Estimated by a model fitted to DFT

Formula	Theory	Work of separation [J/m²]
ZnS (100) (F4̄3m) deposited on SrTiN₂ (001) (P4/nmm)	ML-r²SCAN+rVV10	1.3